Surrogate-model predictions

Calculations on an InGaAs₂ (100) [zincblende (110)]/AlWO₄ (201̄) stack with ML-estimated r²SCAN+rVV10 yield a work per unit area to separate the interface into two free surfaces of 0.5 J/m2.

With ML-estimated r²SCAN+rVV10, we obtain for Cmcm HfGe2(010) on Pm-3m VTc(110) a work per unit area to separate the interface into two free surfaces of 3.9 J/m2.

Calculations on a Cd (0001)/AlN (112̄0) stack with ML-estimated r²SCAN+rVV10 (remark: this method failed a lab check: work of separation) yield a work per unit area to separate the interface into two free surfaces of 0.8 J/m2.

With ML-estimated r²SCAN+rVV10, we obtain for an InTe (100)/Ti (0001) stack a work per unit area to separate the interface into two free surfaces of 2.3 J/m2.

With ML-estimated r²SCAN+rVV10, we obtain for a CaF₂ (110)/Cu₃NbS₄ (110) stack a work per unit area to separate the interface into two free surfaces of 0.6 J/m2.

Calculations on P63/mmc Ti3AlC2(0001) on P6/mmm SrPd5(10-10) with ML-estimated r²SCAN+rVV10 yield a work per unit area to separate the interface into two free surfaces of 5 J/m2.

Calculations on a V₃Ge (100)/CoPt (001) stack with ML-estimated r²SCAN+rVV10 yield a work per unit area to separate the interface into two free surfaces of 4.4 J/m2.

Calculations on a Sr₂TiO₄ (001)/cubic GaN (100) stack with ML-estimated r²SCAN+rVV10 yield a work per unit area to separate the interface into two free surfaces of 1.6 J/m2.

Calculations on a Rb₂TeCl₆ (111)/PbS (111) stack with ML-estimated r²SCAN+rVV10 yield a work per unit area to separate the interface into two free surfaces of 0.2 J/m2.

With ML-estimated r²SCAN+rVV10, we obtain for a Ti₃AlC (100)/Ru (101̄0) stack a work per unit area to separate the interface into two free surfaces of 4.9 J/m2.

With ML-estimated r²SCAN+rVV10, we obtain for a BaNb₇O₉ (001)/Cu₃TaTe₄ (100) stack (remark: this method failed a lab check: work of separation) a work per unit area to separate the interface into two free surfaces of 1 J/m2.

Calculations on a FeNi (100)/BaAg₂ (011) stack with ML-estimated r²SCAN+rVV10 yield a work per unit area to separate the interface into two free surfaces of 2.1 J/m2.

Calculations on Pm-3m NiAl(110) on Fm-3m Al(111) with ML-estimated r²SCAN+rVV10 yield a work per unit area to separate the interface into two free surfaces of 2.5 J/m2.

With ML-estimated r²SCAN+rVV10, we obtain for a TiB (210)/TiRu (100) stack a work per unit area to separate the interface into two free surfaces of 5.5 J/m2.

With ML-estimated r²SCAN+rVV10, we obtain for a Cr₅B₃ (101)/Co₂FeAl (110) stack a work per unit area to separate the interface into two free surfaces of 4.7 J/m2.

Calculations on an AgAlTe₂ (103)/YNiSb (110) stack with ML-estimated r²SCAN+rVV10 yield a work per unit area to separate the interface into two free surfaces of 1.3 J/m2.